Estimates for ideal, clean interfaces

Compound & Theory & Work of separation [J/m²] \\
\hline
rhombohedral MoB$_2$(10$\bar{1}$4) grown on cubic Laves phase LuIr$_2$(100) & estimated r2SCAN+rVV10 & 3.55 \\